Estimates, from a fitted model

# ML-estimated static dielectric constant; ML-estimated bulk modulus [GPa]; ML-estimated Debye temperature [K]; ML-estimated forbidden gap [eV]
Im-3 CaGe4Pd3O12 15.2 217 577 1.72
Mn3W0.9Mo0.1O6 27.3 130 399 2.56
YH0.45Cl2.55 7.3 25.4 227 5.98
SiP1.5As0.5Cu2H10O14 5.9 48.5 464 3.58
In0.1Al0.9N 9.7 193 820 4.96
BeAlGeHO5 7.1 137 712 6.38
ZnAg8SO8 10.2 75 203 1.80
Sm5Mg6Nb3Rh2O24 16.8 148 477 2.44